According to ML-r2SCAN+rVV10 with HSE06 band edges, cubic Ho₂O₃ (100) contacted by body-centered tetragonal In (101) (remark: this method failed a lab check; 4f levels left out) has an electron injection barrier of 1.69 eV. At the ML-r2SCAN+rVV10 with HSE06 band edges level, orthorhombic Ag₂GeS₃ (110) contacted by Heusler Co₂FeSi (111) (remark: this method failed a lab check) shows an electron injection barrier of 0.52 eV. At the ML-r2SCAN+rVV10 with HSE06 band edges level, cubic BeSe (110) contacted by CsCl-type HoHg (100) (remark: this method failed a lab check; 4f levels left out) shows an electron injection barrier of 0.97 eV. According to ML-r2SCAN+rVV10 with HSE06 band edges, tetragonal Ga₂AsP (100) [zincblende (110)] contacted by fcc Rh (110) (remark: this method failed a lab check) has an electron injection barrier of 1.06 eV. According to ML-r2SCAN+rVV10 with HSE06 band edges, perovskite YScO₃ (110) contacted by bcc V (110) (remark: this method failed a lab check) has an electron injection barrier of 1.94 eV. At the ML-r2SCAN+rVV10 with HSE06 band edges level, orthorhombic PbZrO₃ (011) contacted by rhombohedral Zr₃O (0001) (remark: this method failed a lab check) shows an electron injection barrier of 0.78 eV. According to ML-r2SCAN+rVV10 with HSE06 band edges, Pbcn Mo2C(101) on Fm-3m RbF(100), fit 2 (remark: this method failed a lab check) has an electron injection barrier of 1.37 eV. According to ML-r2SCAN+rVV10 with HSE06 band edges, orthorhombic BaSiO₃ (001) contacted by bcc Na (100) (remark: this method failed a lab check) has an electron injection barrier of 1.25 eV.